Neural-network predictions for materials that may not exist.

Within ML-r2SCAN, orthorhombic K2Ga2GeS6 (space group Fdd2, #43) is found to have a magnitude of the hydrostatic piezoelectric coefficient d_h of 2.65 pC/N.
monoclinic Cu2CdGeSeO3 (space group Cm, #8) was studied in ML-r2SCAN, where its maximum d_33 over all directions equals 8.1 pC/N.